Formula	Symmetry	Case	Method	VBM depth below vacuum [eV]
hexagonal GaAlTeSe(10-10) surface	#186	from the bulk band edges	ML-HSE06 hybrid DFT	5.22
trigonal NaAc<sub>3</sub>Mn<sub>2</sub>O<sub>9</sub>(10-10) surface	#164	from the bulk band edges	ML-r2SCAN meta-GGA	4.06
orthorhombic Ba<sub>3</sub>CrTe<sub>4</sub>Br(100) surface	#62	from the bulk band edges	ML-HSE06 hybrid DFT	4.94
monoclinic SrW<sub>2</sub>O<sub>7</sub>(101) surface	#14	from the bulk band edges	ML-HSE06 hybrid DFT	8.62
tetragonal thallium lead trichloride(130) surface	#88	from the bulk band edges	ML-HSE06 hybrid DFT	6.90
monoclinic LiTa<sub>3</sub>O<sub>8</sub>(10-1) surface	#14	from the bulk band edges	ML-HSE06 hybrid DFT	9.91
orthorhombic Sr<sub>4</sub>GaON<sub>3</sub>(010) surface	#61	from the bulk band edges	ML-r2SCAN meta-GGA	2.20
rhombohedral Ca<sub>2</sub>BiInO<sub>6</sub>(11-20) surface	#148	from the bulk band edges	ML-r2SCAN meta-GGA	6.92
orthorhombic ITe<sub>2</sub>(201) surface	#62	from the bulk band edges	ML-HSE06 hybrid DFT	5.47
monoclinic LiCu<sub>3</sub>Al<sub>4</sub>Te<sub>8</sub>(100) surface	#11	from the bulk band edges	ML-r2SCAN meta-GGA	4.71
Ca4P6O19	P-1	(100) surface, from the bulk band edges	ML-r2SCAN meta-GGA	7.85
MgAl2Br8	C2/c	(11-1) surface, from the bulk band edges	ML-HSE06 hybrid DFT	8.06
hexagonal Pd<sub>3</sub>CF<sub>10</sub>(11-20) surface	#185	from the bulk band edges	ML-HSE06 hybrid DFT	9.31
orthorhombic InLaCuSe<sub>3</sub>(001) surface	#62	from the bulk band edges	ML-HSE06 hybrid DFT	5.04
SrLa2Cu3O7	Pbam	(021) surface, from the bulk band edges	ML-HSE06 hybrid DFT	5.30
orthorhombic silver sulphate(001) surface	#70	from the bulk band edges	ML-HSE06 hybrid DFT	7.26
C6H14N2O10	P-1	(100) surface, from the bulk band edges	ML-HSE06 hybrid DFT	7.45
rhombohedral RbNa<sub>2</sub>AcBr<sub>6</sub>(0001) surface	#146	from the bulk band edges	ML-HSE06 hybrid DFT	7.40
monoclinic Hg<sub>2</sub>Al<sub>2</sub>AsP<sub>3</sub>(100) surface	#5	from the bulk band edges	ML-r2SCAN meta-GGA	5.33
SrCaGeO4	P21/m	(010) surface, from the bulk band edges	ML-HSE06 hybrid DFT	7.79
monoclinic nickel metasilicate(110) surface	#15	from the bulk band edges	ML-HSE06 hybrid DFT	8.52
rhombohedral gallium(III) oxide(11-26) surface	#167	from the bulk band edges	ML-r2SCAN+U	7.95
tetragonal Ce<sub>2</sub>N<sub>2</sub>Te(101) surface	#139	from the bulk band edges	ML-HSE06 hybrid DFT	4.33
C5H6N2O2	Ibam	(310) surface, from the bulk band edges	ML-r2SCAN meta-GGA	5.87
triclinic C<sub>11</sub>H<sub>10</sub>Cl<sub>2</sub>BeIN<sub>2</sub>S<sub>2</sub>(1-10) surface	#2	from the bulk band edges	ML-HSE06 hybrid DFT	5.87
CaCu(AsO4)F	P212121	(100) surface, from the bulk band edges	ML-HSE06 hybrid DFT	8.13
monoclinic BaVO<sub>2</sub>(AsO<sub>4</sub>)	#14	(001) surface plane, from the bulk band edges	ML-HSE06 hybrid DFT	8.28
orthorhombic LaKZnAs<sub>2</sub>(010) surface	#36	from the bulk band edges	ML-HSE06 hybrid DFT	2.34
Sc3SbO7	Cmcm	(041) surface, from the bulk band edges	ML-r2SCAN meta-GGA	6.92
KBaScMoO6	P42/mmc	(101) surface, from the bulk band edges	ML-HSE06 hybrid DFT	5.82
gamma-tricalcium phosphate(0001) surface	-	from the bulk band edges	ML-HSE06 hybrid DFT	5.55
orthorhombic Cs<sub>2</sub>LiCl<sub>3</sub>(100) surface	#62	from the bulk band edges	ML-HSE06 hybrid DFT	6.77